compound  symmetry  functional  result
BiHf7Zr8O32 (bismuth hafnium zirconium oxide)  Cmm2  ML-HSE06  predicted band gap 2.1 eV
Y-Ni-Zn compound YNiZn11  C2/m  ML-PBEsol  shear modulus 54 GPa
C3H14F5N  P-1  ML-r2SCAN+rVV10  shear modulus 7 GPa
C7H6LaN4  Cmcm  ML-HSE06  predicted band gap 0.8 eV